Please note that all values here are machine-learned estimates of the indicated method's results, not actual calculations or measurements. Some random noise has been added.

For strontium substituting for silicon next to sodium substituting for silicon (SrSi–NaSi) in zinc-blende Si0.5Ge0.5 (compositionally ordered alloy), we find the ML-HSE binding energy (positive if they attract) (between neutral defects) to be 1.8 eV.
For a system consisting of the defect in elemental silicon made by adding one F atom in an interstitial position to the vacancy-centred AsV cluster, the ML-HSE interstitial detachment energy (cost of moving the added interstitial far from the cluster, all species neutral) is 2.92 eV.
In ML-r²SCAN, the segregation energy per dopant atom associated with the Mg-on-Si substitution located at the Si(110)/PdSn4 boundary (remark: an idealized interface) is about -2.1 eV.
ML-r²SCAN predicts the dopant segregation energy (best interface site relative to the semiconductor interior, negative if the interface is preferred) for the MgGa2 (relaxed from COD 1523559)/Si(111) interface with the Cu interstitial (remark: an idealized interface) to be -1.70 eV.
According to ML-r²SCAN, the interface segregation energy for As on the Si sublattice where Pb (fcc) meets Si(001) (remark: an idealized interface) equals about -1.13 eV.
[ML-HSE] The interstitial trapping energy for one Co atom in an interstitial position attached to a vacancy decorated with four N on adjacent substitutional sites in Si-I (remark: all defects neutral) is 0.3 eV.
The relaxed adhesion energy (work per area to split the interface, minimized over which surface keeps the impurity) that ML-r2SCAN+rVV10 assigns to Cu(111) deposited over an amount of S equivalent to 1/2 ML on Hf-terminated HfB2(0001) (remark: this method has passed no lab check, and failed one on pairs that react) is 1.00 J m⁻².
Density functional theory with ML-r2SCAN+rVV10 puts the separation energy per unit area (after relaxation, impurity kept on the side that minimizes the energy) for a film of Cu(111) on YTaO4(010) with 4.7 atoms/nm² of Mg at the interface (remark: this method failed a lab check: a work of adhesion's change between two substrates) at about 1.0 J m⁻².
Note on P on a host lattice site at an interface site in the TaGe2/Si(001) stack (remark: an idealized interface): interface segregation energy with ML-r²SCAN is -0.6 eV.
ML-HSE predicts the defect-pair binding energy (all species neutral, positive for attraction) for a single O adatom and one Ta atom adsorbed on the sheet side by side in WSe2 monolayer to be 2.6 eV.
Method: ML-r²SCAN; property: work of adhesion (energy per area to part the interface into relaxed surfaces, leaving the impurity where the energy is lower); structure: Nb-terminated NbB2(0001) covered first with N at a dose of 9.3e14 cm^-2 and then with Pb(111) (remark: not checked against measurements); value: about 1.05 J m⁻².
With ML-r²SCAN, the work of separation after relaxation for the interface between RuAl(110) and MoB2(10-14) containing 1.3e15 Ti atoms per square centimetre (remark: not checked against measurements) is 4.5 J m⁻².
Next is an extra Ni atom between lattice sites at the Si(110) face beneath a layer of ZrVSi (remark: an idealized interface), where ML-r²SCAN puts the bulk-to-interface segregation energy at about -1.7 eV.
Within ML-HSE, the pairing energy (neutral defects, energy released on pairing) for Y on the Ge site complexed with Cu on the Si site in zinc-blende Si$_{0.5}$Ge$_{0.5}$ (chemically ordered alloy) comes to 2.23 eV.
According to ML-r²SCAN, the minimum segregation energy (interface minus semiconductor interior, at the most favourable site) for one Cr atom in an interstitial position in the interfacial region of YTe/Si(111) (remark: an idealized interface) equals about -1.0 eV.
For a defect pair of hafnium at the gallium position and molybdenum at the gallium position in CuAu-I ordered In$_{0.5}$Ga$_{0.5}$As (P-4m2, No. 115, ordered alloy structure), the ML-HSE binding energy of the complex for neutral defects (positive means attraction) is about 0.3 eV.
Our ML-HSE estimate of the association energy (neutral defects, positive if bound) for the complex formed by C at an interstitial site and vanadium at an interstitial site in rutile TiO2 (P42/mnm) is about 0.6 eV.
